Surrogate-model predictions

| crystal | theory | remark | result |
|---|---|---|---|
| SmSF(001) with a ZrMo$_{2}$(100) overlayer | ML-predicted r2SCAN+rVV10 | this method failed a lab check: work of separation | work of separation per unit area 2.41 J m-2 |
| Ce(111)/C(0001) (graphite structure) interface | ML-predicted r2SCAN+rVV10 | this method failed its lab check | interface separation energy 0.6 J m-2 |
| NbRu(101) with an IrGe$_{4}$(10-11) overlayer | ML-predicted r2SCAN+rVV10 | - | work of separation per unit area 3.37 J m-2 |
| Pnma Pt3Ge2(100) on R-3m RbNdSe2(10-14) | ML-predicted r2SCAN+rVV10 | this method failed a lab check: work of separation | work of separation per unit area 1.1 J m-2 |
| Ag$_{2}$SeO$_{4}$(011) with an Au(110) overlayer | ML-predicted r2SCAN+rVV10 | this method failed a lab check: work of separation | work of separation per unit area 1.22 J m-2 |
| CrB$_{4}$(001) with a TiH$_{2}$(101) overlayer | ML-predicted r2SCAN+rVV10 | - | work of separation per unit area 3.32 J m-2 |
| BeTe(100) with a MgAl$_{2}$O$_{4}$(100) overlayer | ML-predicted r2SCAN+rVV10 | - | work of separation per unit area 2.67 J m-2 |
| Nb$_{2}$B$_{3}$(010) with a Cu(111) overlayer | ML-predicted r2SCAN+rVV10 | - | work of separation per unit area 3.66 J m-2 |